Machine-learning estimates, not calculations

## monoclinic HfO2, Cu_i-Mn_i complex
ML-predicted HSE06 results
complex binding energy for total charge +3: -0.03 eV